Machine-learning estimates, not calculations

Task: estimate the ML-predicted r2SCAN+rVV10 result for Fm-3m ScAs(100) on R-3c Zr3O(10-11).
Answer: work of separation 2.09 J/m²

Q: What does ML-predicted r2SCAN+rVV10 give for cubic DyH₂(111) covered by cubic LaCd(110)?
A: The work of separation is 1.38 J/m².

Q: What does ML-predicted r2SCAN+rVV10 give for TiSi2-type RuAl₂(001) covered by cubic AlAs(111)A?
A: The work of separation is 1.77 J/m².

Q: What does ML-predicted r2SCAN+rVV10 give for wurtz-stannite AgCd₂GaS₄(110) covered by hexagonal ZnO(0001)B?
A: The work of separation is 1.08 J/m².

Q: What does ML-predicted r2SCAN+rVV10 give for cubic ZrOS(110) covered by tetragonal CuAl₂(101) (remark: this method failed a lab check: work of separation)?
A: The work of separation is 1.16 J/m².

Task: estimate the ML-predicted r2SCAN+rVV10 result for orthorhombic SrZrO₃(001) covered by rhombohedral GaF₃(101̄4).
Answer: work of separation 1.89 J/m²

Q: What does ML-predicted r2SCAN+rVV10 give for the interface between Mo(110) and Ni₂Si(101) (remark: this method has passed no lab check, and failed one on pairs that react)?
A: The work of separation is 4.64 J/m².

Q: What does ML-predicted r2SCAN+rVV10 give for rhombohedral In₆WO₁₂(0001) covered by B2 TbMg(111) (remark: this method failed a lab check: work of separation)?
A: The work of separation is 2.96 J/m².

Q: What does ML-predicted r2SCAN+rVV10 give for A15 Nb₃Au(100) covered by tetragonal Ta₂Se(001)?
A: The work of separation is 1.63 J/m².

Task: estimate the ML-predicted r2SCAN+rVV10 result for rock-salt NaI(100) covered by fergusonite GdNbO₄(110).
Answer: work of separation 0.53 J/m²

Task: estimate the ML-predicted r2SCAN+rVV10 result for the interface between Ag(001) and Sn-ended SrSnO₃(010) (remark: this method failed a lab check: a work of adhesion's change between two substrates).
Answer: work of separation 1.24 J/m²

Task: estimate the ML-predicted r2SCAN+rVV10 result for hexagonal Zr(0001) covered by cubic ZrMo₂(111).
Answer: work of separation 5.42 J/m²

Task: estimate the ML-predicted r2SCAN+rVV10 result for tetragonal AgYTe₂(100) covered by body-centered tetragonal In(001) (remark: this method failed a lab check: work of separation).
Answer: work of separation 0.55 J/m²

Q: What does ML-predicted r2SCAN+rVV10 give for P63/mcm Ti5Si3(0001) on P-3m1 CaMg2As2(0001) (remark: this method failed a lab check: work of separation)?
A: The work of separation is 2.23 J/m².

Q: What does ML-predicted r2SCAN+rVV10 give for the interface between Ta(110) and α-cristobalite-structured SiO₂(111) (remark: this method failed a lab check: a work of adhesion's change between two substrates)?
A: The work of separation is 1.41 J/m².

Q: What does ML-predicted r2SCAN+rVV10 give for tetragonal PaAs₂(001) covered by tetragonal Zr₅Te₄(100)?
A: The work of separation is 0.54 J/m².

Task: estimate the ML-predicted r2SCAN+rVV10 result for tetragonal AgGaS₂(103) covered by fcc Pt(100) (remark: this method failed a lab check: work of separation).
Answer: work of separation 2.45 J/m²

Q: What does ML-predicted r2SCAN+rVV10 give for hexagonal Pd₂Si(101̄0) covered by cubic DyH₂(110)?
A: The work of separation is 2.37 J/m².

Q: What does ML-predicted r2SCAN+rVV10 give for cubic AlP(110) covered by cubic RuS₂(100)?
A: The work of separation is 1.19 J/m².

Task: estimate the ML-predicted r2SCAN+rVV10 result for tetragonal LaCuOS(101) covered by tetragonal CoPt(001) (remark: this method failed a lab check: work of separation).
Answer: work of separation 2.27 J/m²

Task: estimate the ML-predicted r2SCAN+rVV10 result for cubic TiC(100) covered by tetragonal Ta₂Se(001).
Answer: work of separation 0.52 J/m²

Task: estimate the ML-predicted r2SCAN+rVV10 result for rhombohedral CuGaO₂(011̄2) covered by cubic C(110).
Answer: work of separation 1.84 J/m²

Task: estimate the ML-predicted r2SCAN+rVV10 result for δ-Ni₂Si(100) covered by A15 Nb₃Au(100).
Answer: work of separation 4.59 J/m²

Q: What does ML-predicted r2SCAN+rVV10 give for anti-ThCr2Si2-type Gd₂BiO₂(103) covered by orthorhombic RuB₂(100)?
A: The work of separation is 2.02 J/m².

Q: What does ML-predicted r2SCAN+rVV10 give for rutile IrO₂(110) covered by tetragonal MnIr(112)?
A: The work of separation is 3.3 J/m².

Task: estimate the ML-predicted r2SCAN+rVV10 result for cubic BaTe(100) covered by bcc Li(110) (remark: this method failed a lab check: work of separation).
Answer: work of separation 0.55 J/m²

Task: estimate the ML-predicted r2SCAN+rVV10 result for tetragonal Cs₂HgO₂(101) covered by pyrite-type PdAs₂(111) (remark: this method failed a lab check: work of separation).
Answer: work of separation 0.39 J/m²

Task: estimate the ML-predicted r2SCAN+rVV10 result for I4/mmm BaO2(001) on R-3m NaLuS2(10-14).
Answer: work of separation 1.09 J/m²

Task: estimate the ML-predicted r2SCAN+rVV10 result for tetragonal AgAlSe₂(110) covered by orthorhombic Cu₃Sn(021) (remark: this method failed a lab check: work of separation).
Answer: work of separation 0.99 J/m²

Q: What does ML-predicted r2SCAN+rVV10 give for orthorhombic Sr₃As₄(010) covered by rhombohedral MoB₂(101̄4) (remark: this method failed a lab check: work of separation)?
A: The work of separation is 1.75 J/m².

Task: estimate the ML-predicted r2SCAN+rVV10 result for Im-3m Na(100) on Pm-3m LuMg(100).
Answer: work of separation 0.91 J/m²

Q: What does ML-predicted r2SCAN+rVV10 give for orthorhombic Rh₂O₃(010) covered by C49 ZrSi₂(001) (remark: this method failed a lab check: work of separation)?
A: The work of separation is 3.68 J/m².